| Compound | Symmetry | Method | Universal anisotropy index |
|---|---|---|---|
| Th5BSb4 | I4/m | ML-r²SCAN+rVV10 | 1.73 |